Surrogate-model predictions

bixbyite Sc2O3, defect pair of a vanadium interstitial and magnesium substituting for scandium by surrogate HSE06 hybrid DFT => binding energy (positive if they attract) (Mg_Sc(-1) + vanadium_i(+2) → Mg_Sc–vanadium_i(+1)) 0.98 eV
rock-salt MgO, Ti_Mg-K_i pair by ML-estimated HSE06 => association energy for Ti_Mg(+1) + K_i(+1) → Ti_Mg–K_i(+2) -0.3 eV
α-Al2O3, first-neighbour pair formed by Ba substituting for Al and C occupying one Al site by surrogate HSE06 (remark: shallow levels aren't counted) => E_C − ε(-3/-4) 1.36 eV
SnO2, interstitial Ge [+4], rutile by estimated HSE06 => migration barrier 0.43 eV
tetragonal ZrO2, Mg(i) in the +2 charge state by ML-estimated HSE06 => migration energy 2.09 eV
β-Ga2O3, interstitial W in charge state +4 by ML-predicted HSE06 => energy barrier for diffusion (excluding formation) 1.45 eV
InGaZnO4 (P2/m), Al on Ga's site next to interstitial Ga, an ordered alloy by ML-HSE06 => binding energy with pair and constituents neutral 0.1 eV
Si (Fd-3m), migration of interstitial Y, diamond-cubic, charge +3 by surrogate HSE06 => rate-limiting migration barrier 1.86 eV
2H-WS2 (P63/mmc), Ti on the W sublattice paired with Re on the W sublattice at nearest-neighbour distance by ML-estimated HSE06 => E_B (neutral) 1.44 eV
monoclinic HfO2 (P21/c), one Mn atom in place of a host Hf atom in the first coordination shell of the Nb-on-Hf substitution by estimated HSE06 (remark: shallow levels aren't counted) => location of ε(0/-1) above the valence band edge 2.51 eV
ZrSiO4 (I41/amd), C replacing a Zr atom paired with I substituting for O by estimated HSE06 => E_B (neutral) 3.36 eV
wurtzite AlN (P63mc), nearest-neighbor pair of substitutional zinc on the aluminum sublattice and substitutional selenium on the nitrogen sublattice by ML-predicted HSE06 => association energy for Se_N(+3) + Zn_Al(+1) → Se_N–Zn_Al(+4) 1.75 eV